Approximate values: calculated results with some random noise added.

If you need the binding energy (positive if they attract) (between neutral defects) for the Hf–La complex (Hf_Al–La_Al) in alpha-Al₂O₃, approximate HSE06 hybrid DFT gives 0.77 eV.
If approximate r2SCAN+rVV10 with HSE06 band edges is used for 1L-carbon monofluoride/1L-In2Se3-oct (remark: this method failed a lab check: barrier for holes), the resulting hole barrier from the lower sheet into the upper is about 2.47 eV.
For 1L-bismuth oxychloride/1L-tungsten disulfide (remark: this method failed a lab check: barrier for holes), the hole barrier from the lower sheet into the upper expected from approximate r2SCAN+rVV10 with HSE06 band edges is 2.23 eV.
For Cu_i at the In₀.₅Al₀.₅As/InP(001) heterointerface (1.43×10¹⁴ cm⁻²), the segregation energy (from the interior of In0.5Al0.5As) at the approximate r2SCAN meta-GGA level of theory is -0.1 eV.
The value we adopt for the approximate r2SCAN meta-GGA metastable transition level above valence band (+1/0) of F on O's site next to interstitial H in HfZrO4 (Pc, an ordered alloy) is about 1.98 eV.
Based on approximate r2SCAN (VASP, relaxed), the segregation energy from the bulk for As for Si in the film (site 11, with 5 Ti and 2 Si as neighbours) at a contact of amorphous Ti0.50Si0.50 on Si, sample 6 is estimated at about -0.1 eV.
We consider Beᵢ diffusion in SiC (No. 186, 4H, q=+2), for which the approximate r2SCAN meta-GGA upper bound on the migration barrier (in all three dimensions) is 2.45 eV.
